triclinic Sb4CoTi3O12 (P-1, no. 2)
functional: ML-r²SCAN+U
CBM effective mass: 3.7 m_e

tetragonal Ba-Nb-Ag compound BaNb2Ag4(100) slab (I4/mmm, no. 139)
functional: ML-r2SCAN meta-GGA
surface energy γ: 0.96 J m⁻²